Estimated by a model fitted to DFT

CdP2 (110) on AgCoO2 (0001) by ML-estimated r2SCAN+rVV10 -> work of separation (WoS) 1.92 J m⁻²
I4/mcm Fe2B(001) on C2/c BiVO4(010) by ML-estimated r2SCAN+rVV10 (remark: this method failed a lab check: work of separation) -> work of separation (WoS) 1.91 J m⁻²
Pm-3m YPd3(111) on P42/ncm AuBr(001) by ML-estimated r2SCAN+rVV10 (remark: this method failed a lab check: work of separation) -> work of separation (WoS) 0.88 J m⁻²
CuPd (110)/α-silicon nitride-structured Si3N4 (10−10) interface by ML-estimated r2SCAN+rVV10 (remark: this method failed its lab check) -> interfacial cleavage energy 2.3 J m⁻²
HfO2 (010) [Pbca] on BaS (100) by ML-estimated r2SCAN+rVV10 -> work of separation (WoS) 0.94 J m⁻²
ferroelectric orthorhombic ZrO2 (110) on CaZnF4 (112) by ML-estimated r2SCAN+rVV10 -> work of separation (WoS) 1.4 J m⁻²
Pm-3m TiTc(110) on P-3m1 TiSe2(0001) by ML-estimated r2SCAN+rVV10 -> work of separation (WoS) 2.12 J m⁻²
ZrMo2 (110) on LiI (110) by ML-estimated r2SCAN+rVV10 (remark: this method failed a lab check: work of separation) -> work of separation (WoS) 0.95 J m⁻²
Pt6Si5 (001) on CaTi2O4 (010) by ML-estimated r2SCAN+rVV10 -> work of separation (WoS) 2.27 J m⁻²
Pb (100) on ZnAl2Se4 (100) by ML-estimated r2SCAN+rVV10 (remark: this method failed a lab check: work of separation) -> work of separation (WoS) 0.26 J m⁻²
NiS (11-20) on CuAlTe2 (110) by ML-estimated r2SCAN+rVV10 (remark: this method failed a lab check: work of separation) -> work of separation (WoS) 0.68 J m⁻²
Pd (111)/MoO3 (100) interface by ML-estimated r2SCAN+rVV10 (remark: this method failed a lab check: a work of adhesion's change between two substrates) -> interfacial cleavage energy 0.89 J m⁻²
NbGa3 (001) on YPt2 (111) by ML-estimated r2SCAN+rVV10 -> work of separation (WoS) 3.33 J m⁻²
AuZn (110) on tetragonal BaTiO3 (100) by ML-estimated r2SCAN+rVV10 (remark: this method failed a lab check: work of separation) -> work of separation (WoS) 1.05 J m⁻²
Cmcm Hf3AlN(021) on Pm-3m RuAl(100) by ML-estimated r2SCAN+rVV10 -> work of separation (WoS) 6.34 J m⁻²
I-42d ZnGeP2(110) on C2/m AlNbO4(110) by ML-estimated r2SCAN+rVV10 -> work of separation (WoS) 0.69 J m⁻²
Pb (111)/Ta2O5 (110) interface by ML-estimated r2SCAN+rVV10 (remark: this method failed a lab check: a work of adhesion's change between two substrates) -> interfacial cleavage energy 0.56 J m⁻²
Cu (110) on Ti2C (100) by ML-estimated r2SCAN+rVV10 -> work of separation (WoS) 3.23 J m⁻²
Pnnm CuSe2(101) on C2/m BiS2(10-1) by ML-estimated r2SCAN+rVV10 (remark: this method failed a lab check: work of separation) -> work of separation (WoS) 0.38 J m⁻²
Cr (110) on LaSb5O12 (10-14) by ML-estimated r2SCAN+rVV10 (remark: this method failed a lab check: work of separation) -> work of separation (WoS) 3.58 J m⁻²
LaSe (100) on Sr3Ti2O7 (001) by ML-estimated r2SCAN+rVV10 (remark: this method failed a lab check: work of separation) -> work of separation (WoS) 0.79 J m⁻²
Fd-3m Y2Ti2O7(110) on Fm-3m SrCl2(110) by ML-estimated r2SCAN+rVV10 -> work of separation (WoS) 0.72 J m⁻²
PdHg (101) on NiPS3 (001) by ML-estimated r2SCAN+rVV10 (remark: this method failed a lab check: work of separation) -> work of separation (WoS) 0.69 J m⁻²
I41/amd YSi2(001) on P63/mmc MgMoN2(10-12) by ML-estimated r2SCAN+rVV10 (remark: this method failed a lab check: work of separation) -> work of separation (WoS) 2.85 J m⁻²